Surrogate-model predictions

Q: What does surrogate HSE06 give for Sr substituting for C adjacent to interstitial H in diamond?
A: The binding energy (positive if they attract) (Sr_C(0) + H_i(+1) → Sr_C–H_i(+1)) is 3.61 eV.

Q: What does surrogate HSE06 give for the first-neighbour pair formed by Cl on the O sublattice and the Co interstitial in tetragonal SrTiO3 (I4/mcm)?
A: The fixed-charge binding energy (q = +2) is -0.1 eV.

Task: estimate the surrogate HSE06 result for C on As's site next to Mg on Ga's site in cubic GaAs.
Answer: neutral-state association energy -0.15 eV

Q: What does estimated HSE06 give for Al on La's site next to Ni on La's site in hexagonal La2O3?
A: The neutral-state association energy is 0.24 eV.

Task: estimate the ML-estimated HSE06 result for the nearest-neighbour pair of a vacancy left by a missing N atom and the Li-on-Si substitution in β-Si3N4.
Answer: charge-neutral pair binding energy 5.32 eV

Q: What does estimated HSE06 give for the Sb-on-Al substitution and the Y_Al substitutional defect side by side in theta-Al2O3?
A: The energy gain upon Sb_Al(0) + Y_Al(0) → Sb_Al–Y_Al(0) is 0.19 eV.

Task: estimate the surrogate HSE06 result for a nearest-neighbor pair of a F_i interstitial and hafnium in place of one gallium atom in β-Ga2O3 (C2/m).
Answer: complex binding energy, Hf_Ga(+1) + F_i(0) → Hf_Ga–F_i(+1) 0.42 eV

Q: What does ML-predicted HSE06 give for interstitial C next to interstitial N in bixbyite In2O3 (Ia-3)?
A: The energy gain upon C_i(+4) + N_i(+1) → C_i–N_i(+5) is -0.72 eV.

Q: What does ML-estimated HSE06 give for P on O's site next to interstitial Cu in wurtzite BeO?
A: The binding energy, neutral complex from neutral partners is 6.05 eV.

Task: estimate the estimated HSE06 result for a single Mg atom replacing La as a nearest neighbour of a single Zr atom replacing Al in rhombohedral LaAlO3.
Answer: neutral-state association energy 5.33 eV

Q: What does surrogate HSE06 give for bromine at a sulfur site next to substitutional carbon on the sulfur sublattice in 2H-WS2 (P63/mmc)?
A: The binding energy associated with Br_S(+1) + C_S(-1) → Br_S–C_S(0) is 0.56 eV.

Q: What does ML-predicted HSE06 give for the first-neighbour pair formed by one F atom in an interstitial position and the Ti-on-Hf substitution in Hf0.5Zr0.5O2 in hafnia's polar orthorhombic form, with Hf and Zr in alternate (001) planes?
A: The complex binding energy, Ti_Hf(-1) + F_i(-1) → Ti_Hf–F_i(-2) is 0.06 eV.

Task: estimate the estimated HSE06 result for substitutional As on the Sn site and the Ag-on-Sn substitution side by side in rutile SnO2 (P42/mnm).
Answer: pair binding energy at total charge -1 1.33 eV

Q: What does surrogate HSE06 give for K on Mg's site next to Na on Mg's site in rock-salt MgO?
A: The binding energy evaluated at the conduction band's bottom is -0.35 eV.

Task: estimate the ML-HSE06 result for the first-neighbour pair formed by one C atom in place of a host Se atom and substitutional C on the Se site in zinc-blende ZnSe (F-43m).
Answer: reaction energy gain for C_Se(-2) + C_Se(-2) → C_Se–C_Se(-4) -1.29 eV

Task: estimate the estimated HSE06 result for H at an interstitial site as a nearest neighbour of the N interstitial in bulk 2H-MoS2.
Answer: charge-neutral pair binding energy 2.32 eV

Task: estimate the ML-HSE06 result for the first-neighbour pair formed by the Si-on-In substitution and Te occupying one O site in crystalline InGaZnO4, with Ga and Zn ordered in rows.
Answer: binding energy (positive if they attract) (Fermi level at the conduction band's bottom) 0.51 eV

Task: estimate the estimated HSE06 result for Sn occupying one Ga site adjacent to the Cr_i defect in wurtzite GaN.
Answer: binding energy (positive if they attract) (Fermi level at the valence band's top) -1.65 eV

Task: estimate the ML-estimated HSE06 result for a Ca_Hf substitution next to a Cu atom at an interstitial site in polar orthorhombic HfO2.
Answer: binding energy (positive if they attract) (Ca_Hf(-2) + Cu_i(+2) → Ca_Hf–Cu_i(0)) 1.15 eV

Task: estimate the ML-HSE06 result for the first-neighbour pair formed by the Sc-on-Zn substitution and the Cu interstitial in zinc-blende ZnS.
Answer: equilibrium binding energy at mid-gap -0.19 eV

Q: What does estimated HSE06 give for Sn at a site normally held by Zn directly beside a single F interstitial in wurtzite ZnO?
A: The neutral binding energy is 2.91 eV.

Task: estimate the ML-predicted HSE06 result for a complex of Hf on the Al site and interstitial Co in wurtzite AlN.
Answer: binding energy (attraction positive) for Hf_Al(+1) + Co_i(+2) → Hf_Al–Co_i(+3) -1.09 eV

Task: estimate the ML-HSE06 result for the 1NN complex of interstitial Fe with H at an interstitial site in silicon.
Answer: pair binding energy (Fe_i(0) + H_i(+1) → Fe_i–H_i(+1)) 0.71 eV

Q: What does ML-predicted HSE06 give for the complex formed by the vanadium interstitial and a zirconium substitutional on silicon in alpha-quartz SiO2 (P3221, trigonal)?
A: The binding energy of the complex (n-type limit, EF = Ec, positive means attraction) is 0.83 eV.

Task: estimate the surrogate HSE06 result for N replacing an O atom next to Ta substituting for Cu in cuprite Cu2O.
Answer: binding energy at E_F = the conduction band's bottom 0.61 eV

Task: estimate the ML-estimated HSE06 result for the nearest-neighbour configuration of Sc at a site normally held by B and the Li_B substitutional defect in bulk hexagonal BN.
Answer: binding energy of the pair in charge state -1 1.08 eV

Q: What does ML-HSE06 give for a Cl interstitial paired with a Cr atom at an interstitial site in zinc-blende GaSb?
A: The charge-conserving binding energy for Cl_i(+1) + Cr_i(+1) → Cl_i–Cr_i(+2) is 0.28 eV.

Task: estimate the ML-estimated HSE06 result for F substituting for O beside Cd on the Y site in cubic Y2O3.
Answer: association energy for Cd_Y(0) + F_O(+1) → Cd_Y–F_O(+1) 0.4 eV

Q: What does ML-estimated HSE06 give for an Al_Zr substitution paired with a Zn atom occupying a Zr site in zircon, ZrSiO4?
A: The E_B (neutral) is 0.87 eV.

Q: What does ML-estimated HSE06 give for Ni on Ga's site next to a vacancy of Ga in 3C-GaP?
A: The binding energy, neutral complex from neutral partners is 0.47 eV.

Task: estimate the ML-HSE06 result for the Y_Ge substitutional defect and Cd substituting for Ge side by side in rutile GeO2.
Answer: complex binding energy with E_F at the valence band's top 0.65 eV

Task: estimate the surrogate HSE06 result for a single As atom replacing Cd with a single K atom replacing Cd as its nearest neighbour in zinc-blende CdTe.
Answer: binding energy of the -2 complex 0.07 eV